In place of calculations or measurements, all entries below give a machine-learned model's estimate of what the named method would yield. Some random noise has been added.

For the minimum segregation energy (interface minus semiconductor interior, at the most favourable site) for Al on Si(111) with the Se-on-Si substitution at the interface (remark: an idealized interface), the ML-estimated r2SCAN value is -2.1 eV.
For substitutional Be on the Si site at an interface site in the amorphous Ti0.6Zn0.4O1.6/SiGe(001) stack (remark: an idealized interface; a learned potential made the glass), the solute segregation energy (energy with the dopant at its preferred interface site less that with it in the semiconductor) expected from ML-estimated r2SCAN is -1.3 eV.
Result for Ni at an interstitial site at an interface site in the W/Si(111) stack (remark: an idealized interface), ML-estimated r2SCAN level, segregation energy (energy change on moving the dopant from inside the semiconductor to its most stable interface site): -1.7 eV.
The value we adopt for the ML-estimated r2SCAN+rVV10 impurity-modified work of separation of Au(111) bonded to rutile-type RuO2(100) with a sheet density of 8.2e14 O atoms per cm² in between (remark: this method has passed no lab check, and failed one on pairs that react) is 1.2 J/m2.
Turning to the Pd(001)/Pd-ended delafossite-type PdCoO2(0001) interface with 0.55 ML of F (remark: this method has passed no lab check, and failed one on pairs that react), the ML-estimated r2SCAN+rVV10 impurity-modified work of separation amounts to 1.9 J/m².
For the impurity-modified work of separation of Cu(111) on In2O3(0001) (corundum structure) with Cr at a coverage of 0.15 ML trapped beneath the film (remark: not checked against measurements), ML-estimated r2SCAN yields about 1.1 J/m².
The ML-estimated HSE06 functional places the pairing energy (isolated neutral defects minus neutral pair, positive if bound) for F on the Ge sublattice and Ta occupying one Si site on neighbouring sites in SiGe (F-43m) at 2.8 eV.
For a single Pd interstitial bound to a single Mg4V defect in germanium, the ML-estimated HSE06 capture energy (drop in energy on adding one neutral interstitial to the neutral cluster) is 2.2 eV.
With the ML-estimated HSE06 functional, the binding energy (separated minus paired, all defects neutral) for F occupying one S site paired with one P atom in place of a host S atom at nearest-neighbour distance in ZnS works out to 3.2 eV.
The ML-estimated r2SCAN functional places the energy of segregation (dopant at the optimal interface site minus dopant in the semiconductor) for an interface between PtGa2 and Ge(111) containing an extra Mn atom between lattice sites (remark: an idealized interface) at -2.9 eV.
If ML-estimated r2SCAN is used for the Mg (hcp)/Si(111) heterointerface hosting an extra O atom between lattice sites (remark: an idealized interface), the resulting dopant segregation energy is about -1.74 eV.
According to ML-estimated r2SCAN, the segregation energy (final minus initial energy as the dopant leaves the semiconductor interior for the best interface site) for Zn occupying one Si site at the interface of amorphous Y0.9Hf0.1O1.55 on SiGe3(001) (remark: an idealized interface; a learned potential made the glass) equals -0.4 eV.
According to ML-estimated HSE06, the complex binding energy (sum of the two neutral formation energies minus that of the neutral pair) for one Ni atom in an interstitial position and substitutional Bi on the P site in adjacent positions in the InP (F-43m) lattice equals about 0.45 eV.
In the ML-estimated HSE06 description of Co at an interstitial site and an empty As lattice site on neighbouring sites in zinc-blende AlAs, the pair binding energy (energy of the isolated neutral defects minus that of the neutral pair) is 2.31 eV.
The entry for Sc at an interstitial site at an interface site in the TaS2 (relaxed from COD 9007815)/Si(001) stack (remark: an idealized interface) records the ML-estimated r2SCAN solute segregation energy (energy with the dopant at its preferred interface site less that with it in the semiconductor) as -4.94 eV.
